Calculated results with some random noise added

* monoclinic ZrO2 (space group P21/c), Cl_O substitutional defect as a nearest neighbour of N at a site normally held by O: approximate HSE06 (remark: Cl_O–N_O(+6) may not be converged; Cl_O–N_O(+5) may not be converged) transition level below conduction band (+6/+5) 4.09 eV